ML-r²SCAN gives Sr3Zr4TiPd6Au5 (space group P-31m) an electrical resistivity at 300 K of 60 μΩ·cm. ML-r²SCAN predicts that Ag3PO4 (space group P-3m1) has a modulus of rigidity of 14.1 GPa. ML-r2SCAN+rVV10 with HSE06 band edges gives the tetragonal CuAl2(211)/tetragonal SrCu2O2(100) interface (remark: this method failed a lab check) a Schottky barrier height for electrons of 1.40 eV. ML-r²SCAN predicts that the (102) surface of Ag7Zn3 (space group Amm2) has an E_surf of 0.98 J/m². ML-HSE06 + spin-orbit coupling gives Si0.03125Ge0.96875/Ge on GaAs(110) (remark: this method failed a lab check) a band offset VBM(Si0.03125Ge0.96875) − VBM(Ge) of -0.03 eV. ML-r2SCAN+rVV10 predicts that the Sn(100)–BaO-terminated BaSnO3(001) (cubic perovskite structure) interface (remark: this method failed a lab check) has a work of separation W_sep of 0.60 J/m². ML-r2SCAN+rVV10 with HSE06 band edges predicts that the hexagonal WS2(0001)/orthorhombic GaO2H(100) heterointerface has a band offset VBM(WS2) − VBM(GaO2H) of 3.24 eV. ML-r²SCAN predicts that intermetallic Na3Sc2Pa5In15 (space group F-43m) has a formation enthalpy of -0.26 eV per atom. ML-r²SCAN gives a (100) slab of thallium barium fluoride TlBaF5 (space group Pbcm) a VBM depth below vacuum of 8.32 eV. ML-r2SCAN+rVV10 gives Mo(110) on YF3(001) (β-YF3 structure) (remark: this method failed a lab check) a work of separation W_sep of 0.93 J/m². ML-r²SCAN gives CoRhGa2 (space group P4/mmm) a free-carrier plasma frequency of 4.47 eV. ML-r2SCAN+rVV10 with HSE06 band edges predicts that an O_i center in lanthanum aluminum oxide LaAlO3 (space group Cmcm) (in the growth that favours it most) (remark: further charges may be stable) has a defect formation energy at mid-gap of 1.56 eV. ML-r²SCAN predicts that SmTaON2 (110) (space group Pmn21) has an E_surf of 1.52 J/m². ML-r2SCAN+rVV10 gives Fm-3m CoSi2(110) on Fd-3m YRh2(110) (remark: this method failed a lab check) a work of separation W_sep of 3.89 J/m². ML-r²SCAN gives Zn7SnTaO4N5 (space group Cc) a bulk modulus K of 147 GPa. ML-r²SCAN predicts that SiAs4S4 (space group I-4) has a total (electronic + ionic) dielectric constant of 8.2. ML-r²SCAN gives La2Al3GeNi4 (space group P-4m2) a free-carrier plasma frequency of 3.96 eV. ML-r²SCAN predicts that the neodymium bismuth oxide Nd3Bi5O12 (space group I4122) has a hole effective mass of 3.6 m₀. ML-HSE06 predicts that the magnesium nickel technetium oxide Mg4Ni2TcO8 (space group Pmmn) has an optical dielectric constant of 4.02. ML-r2SCAN+rVV10 with HSE06 band edges predicts that WSi2(110)/1L-GaSe (remark: this method failed a lab check) has a Schottky barrier height for electrons of 0.68 eV. ML-r²SCAN gives a (12-31) slab of calcium iridium arsenide Ca2Ir12As7 (space group P-6) an E_ads of H2O (r2SCAN) of -0.83 eV. ML-r²SCAN gives the strontium tungsten oxide Sr3W2O9 (space group C2/c) a me* of 1.53 m₀. ML-r2SCAN+rVV10 gives Li3Sb2Si3 (space group R3m) a formation enthalpy of -0.20 eV per atom. ML-r2SCAN+rVV10 predicts that amorphous Hf38Se39Sb23 (remark: a learned potential made the glass) has a Young's modulus of 58 GPa. ML-r²SCAN gives Na2H2P2O7 (space group Fddd) a me* of 0.52 m₀. ML-r²SCAN gives one antimony and one potassium atom with their lattice sites swapped in K2Sb4S7 (space group R-3m) (charge: 0) an energy cost of swapping two nearby atoms of 1.02 eV. ML-r²SCAN gives Si–Sr–Al–O glass (15.1 at.% Si, 13.9 at.% Sr, 10.7 at.% Al and 60.2 at.% O) (remark: a learned potential made the glass) an energy of formation (E_form) of -3.16 eV per atom. ML-r2SCAN+rVV10 with HSE06 band edges predicts that the cubic NbN(100)/rhombohedral KErTe2(11-20) interface, lattice match 4 (remark: this method failed a lab check; 4f levels left out) has a Schottky barrier height for electrons of 0.53 eV. ML-r2SCAN+U gives a (0001) slab of rubidium indium nickel fluoride RbInNiF6 (space group P-3m1) (from the bulk band edges) a VBM depth below vacuum of 6.04 eV. ML-r²SCAN predicts that the palladium tungsten sulfide PdW18S35 (space group P3m1) has a bulk modulus K of 45.8 GPa. ML-r²SCAN gives amorphous Y41Sr32As27 oxide (remark: a learned potential made the glass) an energy of formation (E_form) of -3.06 eV per atom. ML-r2SCAN+rVV10 predicts that a film of tetragonal MnAl(001) on cubic MgAl2O4(110) (remark: this method failed a lab check) has a work of separation W_sep of 1.59 J/m².